## Ba2PtGaAl2 in P4mm
ML-r²SCAN results
plasma frequency ω_p: 3.39 eV

## hexagonal ZnIn5Se8 in P6/m, no. 175
ML-r2SCAN+rVV10 results
plasma frequency ω_p: 2.18 eV

## Rb2NaAu7 in Cmmm
ML-r²SCAN results
plasma frequency ω_p: 3.80 eV

## rhombohedral Hf2Mn3NiSnIr2 in R3m, no. 160
ML-r²SCAN results
plasma frequency ω_p: 2.36 eV

## orthorhombic Mg2Pd5Ag in Pbam, no. 55
ML-r²SCAN results
plasma frequency ω_p: 4.91 eV

## tetragonal La2MgIn in P4/mmm, no. 123
ML-r²SCAN results
plasma frequency ω_p: 2.87 eV

## ScCu2Al20 in Fd-3m
ML-r²SCAN results
plasma frequency ω_p: 4.32 eV

## ZrCo4Ga in F-43m
ML-r²SCAN results
plasma frequency ω_p: 3.26 eV